ML estimates for known or invented materials (not simulated directly):

At the ML-DFT-HSE06 level, CaCoSeO5 (C2/c) shows an electronic part of the relative permittivity (εel) of 3.46.

At the ML-DFT-r2SCAN level, tetragonal CuC3P2Se2 (P-4m2, tetragonal) shows an ε∞ (r2SCAN) of 7.84.

According to ML-DFT-HSE06, cubic Ca3Cr2Si3Se12 (Ia-3d, cubic) has an electronic part of the relative permittivity (εel) of 7.18.

At the ML-DFT-HSE06 level, orthorhombic ordered CaSe0.8S0.2 (Immm, orthorhombic) shows an electronic part of the relative permittivity (εel) of 4.87.

At the ML-DFT-r2SCAN level, rhombohedral KNaBa7Al12O24Te (R3m, rhombohedral) shows an ε∞ (r2SCAN) of 3.35.

At the ML-DFT-HSE06 level, Ba2CaUO6 (P21/c) shows an electronic part of the relative permittivity (εel) of 3.69.

At the ML-r2SCAN+U and HSE06 level, orthorhombic CaSn2O5 (Cmcm, orthorhombic) shows an electronic part of the relative permittivity (εel) of 3.39.

At the ML-DFT-HSE06 level, ZnFe2F6 (P21/c) shows an electronic part of the relative permittivity (εel) of 2.26.